Formula  Space group  Case  Method  Remark  Result
SrPdS2  Cmcm  -  ML-r2SCANh  -  predicted min. direct gap 1.3 eV
Sc3AgGa3Ge2  P-62m, hexagonal  -  ML-r2SCAN  -  incompressibility K 93 GPa
Pr4Fe2O9  P21/c  -  ML-r2SCAN  4f levels left out  predicted min. direct gap 2.6 eV
Ba4Zr2MoO11  F-43m, cubic  calculated at 300 K  ML-r2SCAN  -  phonon frequency at which cumulative κ_lat reaches 50% of the total 80 cm^-1